Read every value below as a machine-learned estimate of what the stated method would give, not as a calculation or measurement. Some random noise has been added.

ML-estimated DFT-HSE06 total complex binding energy (summed formation energies of the neutral constituents minus that of the neutral cluster) for a single Te3CV defect in Si: 9.63 eV.
For reference, the ML-estimated DFT-HSE06 pair binding energy for neutral defects (isolated defects minus complex) for a complex of substitutional Mg on the Si site and substitutional Ta on the Ge site (MgSi–TaGe) in zinc blende SiGe (ordered alloy structure) is 1.7 eV.
[ML-estimated DFT-HSE06] The trapping energy (energy released when the neutral cluster binds one more neutral interstitial) for a vacant site bordered by two B in substitutional positions in diamond-cubic germanium (Fd-3m, no. 227) with a single Co interstitial attached is about 3.2 eV.
Going by ML-estimated DFT-HSE06, the cumulative binding energy for a cluster of one N and three Ga substituted next to a vacancy in diamond cubic Si (No. 227) (remark: all defects neutral) should be 5.89 eV.
For the Pd(Ge)-Li(i) complex in diamond-cubic germanium, the binding energy E_b (positive if bound) for neutral pair from neutral constituents expected from ML-estimated DFT-HSE06 is 1.5 eV.
We consider interstitial B next to interstitial Cr in diamond-cubic Ge (Fd-3m), for which the ML-estimated DFT-HSE06 association energy (energy cost of separating the pair) for neutral pair from neutral constituents is 2.2 eV.
The binding energy (positive if they attract) (between neutral defects) obtained with ML-estimated DFT-HSE06 for the complex formed by the F interstitial and a substitutional vanadium impurity at the Ge site in zinc-blende SiGe (F-43m, no. 216, ordered alloy structure) is about 2.19 eV.
In ML-estimated DFT-HSE06, the binding energy (positive if they attract) (between neutral defects) associated with the Cd–Cu complex (Cd_Ge–Cu_Ge) in α-germanium is 0.8 eV.
ML-estimated DFT-HSE06 predicts the total binding energy (neutral cluster relative to all its separate neutral parts, positive if bound) for the vacancy-centred STe3V cluster in Ge to be 8.9 eV.
With exchange and correlation described by ML-estimated DFT-HSE06, the neutral-interstitial binding energy for an extra Ti atom between lattice sites trapped by a vacant site bordered by three S in substitutional positions in diamond cubic Si (Fd-3m) is 1.42 eV.
For reference, the ML-estimated DFT-HSE06 binding energy Eb (neutral defects, > 0 is attractive) for F on Si's site next to interstitial Zn in zinc-blende SiGe (F-43m, an ordered alloy) is about 3.0 eV.
For Ca on Si's site next to vanadium on Si's site in diamond cubic Si (Fd-3m), the pair binding energy (neutral defects, > 0 is attractive) at the ML-estimated DFT-HSE06 level of theory is 2.9 eV.
The short answer is that the ML-estimated DFT-HSE06 binding energy of the added interstitial for the defect in diamond-cubic germanium made by adding a single Co interstitial to a cluster of four In substituted next to a vacancy (remark: all defects neutral) is about 1.5 eV.
The ML-estimated DFT-HSE06 binding energy (> 0 is attractive) for neutral defects for Bi on Si's site next to interstitial Hf in diamond cubic Si (Fd-3m) is 0.0 eV.
